O vacancy migration in rhombohedral Ca3MgGe2O8 (space group R3m, #160) (ion charge: -2, path: the easiest) was studied in ML-r²SCAN on a learned potential's paths, where its Em equals 0.48 eV.

Within ML-r²SCAN on a learned potential's paths, S vacancy migration in monoclinic Y2Sc3S6 (space group C2/m, #12) (path: the easiest) is found to have an Em of 2.28 eV.

Within ML-r²SCAN+rVV10 on a learned potential's paths, Ge migration by the vacancy mechanism in Mg2Ge2As3P (space group C2) (charge: 1, path: the easiest) is found to have an Em of 1.06 eV.

Within ML-r²SCAN on a learned potential's paths, Fe vacancy migration in monoclinic Y3FeZn (space group C2/m, #12) (path: the easiest) is found to have an Em of 1.16 eV.

Within ML-r²SCAN on a learned potential's paths, Ag migration by the vacancy mechanism in Li3Mg8Ag (space group C2/m) (path: the easiest) is found to have an Em of 1.53 eV.

N migration by the vacancy mechanism in NbN (space group P-6m2) (path: the easiest) was studied in ML-r²SCAN on a learned potential's paths, where its Em equals 3.89 eV.

Interstitial Si diffusion in orthorhombic Zr3Si2 (space group Pnma, #62) (path: the easiest) was studied in ML-r²SCAN on a learned potential's paths, where its Em equals 1.40 eV.

Vanadium vacancy migration in tetragonal V5Te4 (space group I4/m, #87) (path: the easiest) was studied in ML-r²SCAN on a learned potential's paths, where its Em equals 1.90 eV.

Ba vacancy migration in triclinic Ba4LaEuC2N4F9 (space group P-1, #2) (ion charge: 2, path: the easiest) was studied in ML-HSE06 on a learned potential's paths, where its Em equals 1.27 eV.

Interstitial Te diffusion in rhombohedral Ba3Ga2Te5Se (space group R-3c, #167) (path: the easiest) was studied in ML-HSE06 on a learned potential's paths, where its Em equals 0.35 eV.

Within ML-r²SCAN+rVV10 on a learned potential's paths, As vacancy migration in orthorhombic InAl4As5 (space group C222_1, #20) (ion charge: -3, path: the easiest) is found to have an Em of 1.72 eV.

Within ML-r²SCAN on a learned potential's paths, Mg vacancy migration in tetragonal Mg2HfO4 (space group P4_122, #91) (ion charge: 2, path: the easiest) is found to have an Em of 0.77 eV.

Within ML-r²SCAN on a learned potential's paths, interstitial O diffusion in monoclinic Hf2GeO2 (space group C2/m, #12) (path: the easiest) is found to have an Em of 0.97 eV.

Within ML-HSE06 on a learned potential's paths, Si vacancy migration in monoclinic MgSiO2(CO3) (space group P2_1, #4) (ion charge: 3, path: the easiest) is found to have an Em of 2.07 eV.

Within ML-r²SCAN on a learned potential's paths, O migration by the interstitial mechanism in Y2RhO (space group Cmcm) (path: the easiest) is found to have an Em of 1.21 eV.

Within ML-HSE06 on a learned potential's paths, Rb migration by the interstitial mechanism in Rb2Sb3 (space group Fmmm) (path: the easiest) is found to have an Em of 0.11 eV.